Surrogate-model predictions

Crystal & Functional & Remark & Work of separation W_sep [J m-2] \\
\hline
body-centered cubic Li(110) on antifluorite Rh2P(110) & estimated r²SCAN+rVV10 & - & 2.61 \\
cubic LaS(100) on orthorhombic InOF(101) & estimated r²SCAN+rVV10 & this method failed a lab check: work of separation & 2.42 \\
trigonal SiTe2(0001) on rhombohedral AgScO2(01-12) & estimated r²SCAN+rVV10 & this method failed a lab check: work of separation & 0.41 \\
R-3m CuInO2(01-12) on R-3m B6P(0001) & estimated r²SCAN+rVV10 & - & 3.04 \\
tetragonal CoPt(101) on rhombohedral RbNdSe2(10-14) & estimated r²SCAN+rVV10 & this method failed a lab check: work of separation & 1.22 \\
tetragonal PdHg(101) on tetragonal NbPd3(101) & estimated r²SCAN+rVV10 & - & 3.17 \\
Pbam PbZrO3(001) on R-3m CuAlO2(01-12) & estimated r²SCAN+rVV10 & - & 1.82 \\
orthorhombic ScSi(010) on tetragonal CuAlSe2(110) & estimated r²SCAN+rVV10 & this method failed a lab check: work of separation & 1.36 \\
P63/mmc Er(0001) on Fm-3m Rb2TeCl6(111) & estimated r²SCAN+rVV10 & this method failed a lab check: work of separation & 2.33 \\
K(110) on top of Sn-ended Zr2SnC(0001) (211 MAX type) & estimated r²SCAN+rVV10 & this method has passed no lab check, and failed one on pairs that react & 1.42 \\
P-3m1 SnS2(0001) on P63/mmc WS2(0001) & estimated r²SCAN+rVV10 & - & 0.27 \\
InSe(0001) [P6_3/mmc] on monoclinic In6S7(101) & estimated r²SCAN+rVV10 & - & 0.24 \\